# room-temperature ML-estimated linear expansion coefficient for MoMn2Al
value = '12.7 10⁻⁶/K'